Surrogate-model predictions

At the ML-HSE06 level, Ta at a site normally held by Al as a nearest neighbour of the Be_Al substitutional defect in wurtzite AlN (remark: shallow levels aren't counted) shows a transition level above valence band (0/-1) of 4.91 eV.

At the ML-r2SCAN level, Ga_i [+3] in bulk 2H-WSe2 shows a long-range migration barrier of 1.14 eV.

At the ML-HSE06 level, Sb on La's site next to interstitial Cu in hexagonal La2O3 in P-3m1 shows a complex binding energy with E_F at mid-gap of 0.33 eV.

According to ML-HSE06, In substituting for Si next to a single Fe interstitial in 4H-SiC (remark: shallow levels aren't counted) has a transition level above valence band (+1/0) of 0.96 eV.